# Approximate values from a learned model (not simulated directly)

At the ML-r²SCAN level, HfZr3Sb4 (R3) shows a 33 component of the elastic stiffness tensor in Voigt notation of 197 GPa.
According to ML-r²SCAN, Hf3WBi2P2 (P3m1) has a 33 component of the elastic stiffness tensor in Voigt notation of 199 GPa.